Machine-learning estimates, not calculations

Within surrogate r2SCAN+rVV10, the Cd(0001)–TiAl-ended Ti3AlN(111) (antiperovskite type) interface (remark: this method has passed no lab check, and failed one on pairs that react) is found to have a work of separation of 2.18 J/m². a film of hexagonal Co(10-11) on InGaO3(0001) was studied in surrogate r2SCAN+rVV10 (remark: this method failed a lab check: work of separation), where its work of separation equals 1.84 J/m².